Crystal; Symmetry; Case; Method; Remark; Result
CsZn₂In₄Cu₉S₁₃; Cm, no. 8; -; ML-r²SCAN; -; conduction-band effective mass 0.161 m_e
NiIn₄C₂; P3̄, no. 147; (022̄1) facet; ML-r2SCAN+rVV10; -; surface energy per unit area 0.81 J m-2
amorphous Zr64Ti29Ni7 oxynitride with 5% N; -; -; ML-r2SCAN+rVV10; a learned potential made the glass; energy of formation from the elements -3.37 eV atom⁻¹
Ti₂₂CuAsO₄₈; Fdd2, no. 43; -; ML-r2SCAN+U and HSE06; -; high-frequency relative permittivity 5.65